ML-r2SCAN+rVV10 predicts that Na₂CaGeCl₆ (No. 146) has an effective mass of electrons of 1.78 m₀.
ML-r2SCAN meta-GGA predicts that Na2Se2O7 (C2/c) has an effective mass of electrons of 0.67 m₀.
ML-r2SCAN+rVV10 gives CsThS₂F (No. 11) an effective mass of electrons of 1.38 m₀.
ML-r2SCAN+rVV10 gives TeI₃Br (No. 31) an effective mass of electrons of 0.88 m₀.
ML-r2SCAN+rVV10 predicts that Cs₆Te₂S (No. 38) has an effective mass of electrons of 0.38 m₀.
ML-r2SCAN+rVV10 gives ordered Ba₀.₅Ca₀.₅Se (No. 194) an effective mass of electrons of 0.47 m₀.
ML-r2SCAN+rVV10 predicts that RbInP2S7 (C2) has an effective mass of electrons of 1.44 m₀.
ML-r2SCAN+rVV10 gives C₆H₃Ag₂IO₄S (No. 14) an effective mass of electrons of 3.1 m₀.
ML-r2SCAN+rVV10 predicts that CsKWS₄ (No. 11) has an effective mass of electrons of 1.56 m₀.
ML-r2SCAN+U predicts that Hf₂Ti₄P₆O₂₇ (No. 161) has an effective mass of electrons of 24.1 m₀.
ML-r2SCAN meta-GGA predicts that Tl₆Bi₂W₃Br₂O₂₀ (No. 2) has an effective mass of electrons of 0.85 m₀.
ML-r2SCAN meta-GGA gives Th₅N₄H₈ (No. 166) an effective mass of electrons of 1.31 m₀.
ML-r2SCAN meta-GGA predicts that CuSbS₂ (No. 62) has an effective mass of electrons of 0.61 m₀.
ML-r2SCAN+rVV10 predicts that As₂S₅ (No. 15) has an effective mass of electrons of 0.89 m₀.
ML-r2SCAN meta-GGA predicts that K₂TiOTe₂ (No. 15) has an effective mass of electrons of 2.01 m₀.
ML-r2SCAN+U gives MgV₃As₂PO₁₃ (No. 82) an effective mass of electrons of 6.6 m₀.
ML-r2SCAN meta-GGA gives Cs₆InGaSb₄ (No. 11) an effective mass of electrons of 0.84 m₀.
ML-r2SCAN meta-GGA predicts that Sr₅W₂N₇ (No. 2) has an effective mass of electrons of 1.37 m₀.
ML-r2SCAN meta-GGA gives Ra₆TiSi₃O₁₄ (No. 14) an effective mass of electrons of 3.0 m₀.
ML-HSE06 with spin-orbit coupling where it matters, over all directions predicts that LuSiO (No. 166) has an effective mass of electrons of 0.56 m₀.
ML-r2SCAN meta-GGA predicts that CaPt(PO4)2 (P-3) has an effective mass of electrons of 8.1 m₀.
ML-r2SCAN meta-GGA predicts that Rb₃SrBi(P₂O₇)₂ (No. 4) has an effective mass of electrons of 4.0 m₀.
ML-r2SCAN meta-GGA predicts that Ag3InF6 (P21/c) has an effective mass of electrons of 0.45 m₀.
ML-r2SCAN+rVV10 gives Ba₃OS₂ (No. 15) an effective mass of electrons of 0.64 m₀.
ML-r2SCAN meta-GGA gives TlWO₃(IO₃) (No. 6) an effective mass of electrons of 1.63 m₀.
ML-r2SCAN meta-GGA predicts that Li₂VOF₅ (No. 5) has an effective mass of electrons of 22.5 m₀.
ML-r2SCAN meta-GGA gives La₂SnF₈ (No. 12) an effective mass of electrons of 3.2 m₀.
ML-HSE06 with spin-orbit coupling where it matters, over all directions gives CdGa₂Te₄ (No. 31) (carriers: electrons) an effective mass of electrons of 0.253 m₀.
ML-r2SCAN+U gives AlNb₇V₇AsO₃₂ (No. 1) an effective mass of electrons of 5.7 m₀.
ML-r2SCAN+U gives Cs₂NaTi₃F₁₂ (No. 2) an effective mass of electrons of 23.7 m₀.
ML-r2SCAN+rVV10 gives C₈H₆F₃CsO (No. 9) an effective mass of electrons of 4.4 m₀.
ML-r2SCAN+rVV10 predicts that C₁₁H₅AuB₂F₅N (No. 5) has an effective mass of electrons of 2.8 m₀.